Machine-learning estimates, not calculations

Q: What does surrogate HSE06 give for a complex of the Hf-on-Al substitution and Y at a site normally held by Al at nearest-neighbour separation in α-Al2O3?
A: The equilibrium binding energy at mid-gap is 0.19 eV.

Task: estimate the estimated HSE06 result for substitutional Se on the As site and the Cr_i defect side by side in zinc-blende GaAs.
Answer: pair binding energy for a Fermi level at mid-gap -0.15 eV